Estimated by a model fitted to DFT

With surrogate r2SCAN, we obtain for the +3 state of Mn interstitial in GaP (zinc-blende) a migration barrier of 1 eV.

With surrogate r2SCAN, we obtain for interstitial Cr atoms, q = +1 in ZnTe (zinc-blende) a migration barrier of 0.59 eV.

Calculations on F interstitial, q = -1 in SrTiO3 (tetragonal) with ML-estimated r2SCAN yield a long-range migration barrier of 0.92 eV.

Calculations on Ti_i with charge 0 in 4H-SiC with surrogate r2SCAN yield a migration barrier of 2.7 eV.

Calculations on Cr on interstitial sites in the 0 charge state in C (diamond-cubic) with ML-r2SCAN yield an energy barrier for diffusion (excluding formation) of 3 eV.